LaSb3Se6 (Pn-3m, No. 224) by ML-r²SCAN+rVV10 -> direction-averaged phonon thermal conductivity of the isotopically pure crystal at 300 K from the Boltzmann transport equation with r2SCAN 0.68 W/m·K